A fitted model's guesses for real and hypothetical materials.

Q: What does ML-r²SCAN+U give for MnCr$_{2}$IrO$_{8}$ (Cmmm)?
A: The plasma frequency is 1.5 eV.